# Predictions of a model fitted to DFT for materials that may not exist (not calculations)

Crystal, Theory, Valence offset (film less substrate) [eV]
CaO2(001) with a SiSe2(010) overlayer, ML-r2SCAN+rVV10 with HSE06 band edges, 0.13